TiMnRhSi [F-43m] | ML-hybrid DFT (HSE06) | electronic permittivity: 20.6